Estimated by a model fitted to DFT

Ru$_2$B$_3$(10-11) on top of Tl(10-10) by estimated r2SCAN+rVV10 => work of separation 1.75 J/m^2
Immm V3B4(110) on P63/mmc BN(0001) by estimated r2SCAN+rVV10 (remark: this method failed a lab check: work of separation) => work of separation 0.78 J/m^2
PtSi(100) on top of Ti$_3$SiC$_2$(0001) by estimated r2SCAN+rVV10 => work of separation 4.49 J/m^2
V$_2$AlC(0001) on top of NiWO$_4$(120) by estimated r2SCAN+rVV10 (remark: this method failed a lab check: work of separation) => work of separation 2.81 J/m^2